Estimated by a model fitted to DFT

Q: What does ML-estimated r²SCAN+rVV10 give for a film of Ti (0001) [P63/mmc] on MgWO4 (010) [P2/c] (remark: this method failed a lab check: work of separation)?
A: The work of separation is 2.93 J/m².

Q: What does ML-estimated r²SCAN+rVV10 give for a film of W2B (101) [I4/mcm] on TaN (10-10) [P-6m2]?
A: The work of separation is 3.7 J/m².

Q: What does ML-estimated r²SCAN+rVV10 give for the Tl (0001)/Ta2C (01−12) interface (remark: this method has passed no lab check, and failed one on pairs that react)?
A: The work of separation is 2.09 J/m².

Task: estimate the ML-estimated r²SCAN+rVV10 result for Pmmn Cu3Al(100) on I4/mmm WSi2(110).
Answer: work of separation 3.6 J/m²